Surrogate-model predictions for real and hypothetical materials (not simulated directly):

[ML-r²SCAN on a learned potential's paths] MgO (magnesium oxide) (P6_3mc), magnesium vacancy diffusion, ion charge: 2, path: the easiest: migration energy = 1.23 eV
[ML-r²SCAN on a learned potential's paths] intermetallic RbKAuBi (Ama2), potassium vacancy diffusion, path: the easiest: migration energy = 0.35 eV
[ML-r²SCAN on a learned potential's paths] intermetallic BaRu2In9 (P6/mmm), barium vacancy diffusion, path: the easiest: migration energy = 2.03 eV
[ML-r²SCAN on a learned potential's paths] intermetallic CoAu (Pnma), interstitial gold (Au_{i}) diffusion, path: the easiest: migration energy = 0.12 eV
[ML-r²SCAN on a learned potential's paths] hafnium zirconium carbide HfZr4C4 (P-1), interstitial hafnium (Hf_{i}) diffusion, path: the easiest: migration energy = 1.61 eV
[ML-r²SCAN+U on a learned potential's paths] Ra2CoGe2O7 (P-42_1m), radium vacancy diffusion, ion charge: 2, path: the easiest: migration energy = 1.04 eV
[ML-r²SCAN on a learned potential's paths] intermetallic ScSn2 (P6_422), interstitial tin (Sn_{i}) diffusion, path: the easiest: migration energy = 0.11 eV
[ML-r²SCAN on a learned potential's paths] intermetallic YZr3In2 (Pmm2), zirconium vacancy diffusion, path: the easiest: migration energy = 0.94 eV
[ML-HSE06 on a learned potential's paths] Cu3As2O8 (P-1), copper vacancy diffusion, ion charge: 2, path: the easiest: migration energy = 1.24 eV
[ML-HSE06 on a learned potential's paths] barium lead titanium oxide BaPbTi2O6 (R3m), barium vacancy diffusion, ion charge: 3, path: the easiest: migration energy = 4.12 eV
[ML-r²SCAN on a learned potential's paths] hafnium tungsten nitride Hf2WN (P6_3/mmc), nitrogen vacancy diffusion, path: the easiest: migration energy = 3.17 eV
[ML-r²SCAN on a learned potential's paths] chromium gallium telluride Cr7Ga2Te2 (Imm2), gallium vacancy diffusion, path: the easiest: migration energy = 1.12 eV
[ML-r²SCAN on a learned potential's paths] Eu(OH)Cl (P6_3mc), interstitial europium (Eu_{i}) diffusion, ion charge: 2, path: the easiest: migration energy = 1.70 eV
[ML-r²SCAN on a learned potential's paths] Ba2BiVO6 (Cmc21), O migration by the vacancy mechanism, charge: -2, path: the easiest: migration energy = 0.55 eV
[ML-HSE06 on a learned potential's paths] aluminum tin oxide Al10Sn2O17 (Pmmn), oxygen vacancy diffusion, ion charge: -2, path: the easiest: migration energy = 1.17 eV
[ML-HSE06 on a learned potential's paths] barium sodium lithium oxide BaNa2Li4O4 (C2), sodium vacancy diffusion, ion charge: 3, path: the easiest: migration energy = 0.50 eV
[ML-HSE06 on a learned potential's paths] palladium vanadium oxide PdV2O6 (P-1), palladium vacancy diffusion, ion charge: 2, path: the easiest: migration energy = 1.30 eV
[ML-HSE06 on a learned potential's paths] PbLa2Sb2Te2Se (P4/nmm), La migration by the vacancy mechanism, charge: 3, path: the easiest: migration energy = 1.93 eV
[ML-r²SCAN on a learned potential's paths] LaAlO3 (lanthanum aluminate) (Pnma), oxygen vacancy diffusion, ion charge: -2, path: the easiest: migration energy = 0.48 eV
[ML-r²SCAN on a learned potential's paths] CaPd7Au4 (P-1), Pd migration by the vacancy mechanism, path: the easiest: migration energy = 0.98 eV
[ML-r²SCAN+rVV10 on a learned potential's paths] K2PdAs (Cmcm), Pd migration by the vacancy mechanism, charge: 1, path: the easiest: migration energy = 1.20 eV
[ML-r²SCAN+U on a learned potential's paths] Ac2O3 (actinium oxide) (R-3c), interstitial oxygen (O_{i}) diffusion, path: the easiest: migration energy = 1.06 eV
[ML-HSE06 on a learned potential's paths] CaCN2 (calcium cyanamide) (R-3m), calcium vacancy diffusion, ion charge: 2, path: the easiest: migration energy = 1.24 eV
[ML-r²SCAN on a learned potential's paths] manganese iron germanide MnFe6Ge (P-6m2), germanium vacancy diffusion, path: the easiest: migration energy = 1.27 eV
[ML-r²SCAN on a learned potential's paths] double perovskite NaBa2ReO6, interstitial rhenium (Re_{i}) diffusion, ion charge: 3, path: the easiest: migration energy = 1.45 eV
[ML-HSE06 on a learned potential's paths] LiReSi2O6 (C2/c), lithium vacancy diffusion, ion charge: 1, path: the easiest: migration energy = 1.33 eV
[ML-r²SCAN on a learned potential's paths] Bi2S3 (bismuth sulfide) (Fddd), bismuth vacancy diffusion, ion charge: 3, path: the easiest: migration energy = 1.03 eV
[ML-r²SCAN on a learned potential's paths] CdGeN2 (cadmium germanium nitride) (P321), cadmium vacancy diffusion, ion charge: 2, path: the easiest: migration energy = 0.97 eV
[ML-r²SCAN on a learned potential's paths] ruthenium iridium oxide Ru3IrO8 (Immm), oxygen vacancy diffusion, path: the easiest: migration energy = 2.23 eV
[ML-r²SCAN on a learned potential's paths] BaPtAu3 (P63/mmc), Au migration by the vacancy mechanism, path: the easiest: migration energy = 0.78 eV
[ML-r²SCAN on a learned potential's paths] tantalum ruthenium carbide Ta2RuC2 (P6_3/mmc), carbon vacancy diffusion, path: the easiest: migration energy = 2.98 eV
[ML-r²SCAN on a learned potential's paths] C10H15N3OS (P-1), interstitial oxygen (O_{i}) diffusion, path: the easiest: migration energy = 0.71 eV